{"compound": "FrKCdF4", "space_group": "I4mm, tetragonal", "method": "ML-r2SCAN + SOC", "magnitude of the conduction-band spin splitting [meV]": 0.1}
{"compound": "NaGe", "space_group": "P212121", "method": "ML-r2SCAN + SOC", "magnitude of the conduction-band spin splitting [meV]": 0.6}
{"compound": "MgI2", "space_group": "R-3m, rhombohedral", "method": "ML-r2SCAN + SOC", "magnitude of the conduction-band spin splitting [meV]": 0.0}
{"compound": "FrCa2BiO5", "space_group": "Immm, orthorhombic", "method": "ML-r2SCAN + SOC", "magnitude of the conduction-band spin splitting [meV]": 0.0}
{"compound": "Ra2P2S6", "space_group": "P-3m1, trigonal", "method": "ML-r2SCAN + SOC", "magnitude of the conduction-band spin splitting [meV]": 0.0}
{"compound": "RbAl7O2N6", "space_group": "I-4m2", "method": "ML-r2SCAN + SOC", "magnitude of the conduction-band spin splitting [meV]": 0.0}
{"compound": "Sr3Hf2Sc4O13", "space_group": "Cmc2_1, orthorhombic", "method": "ML-r2SCAN + SOC", "magnitude of the conduction-band spin splitting [meV]": 0.0}
{"compound": "RbTl(SH)2", "space_group": "I4/m, tetragonal", "method": "ML-r2SCAN + SOC", "magnitude of the conduction-band spin splitting [meV]": 0.0}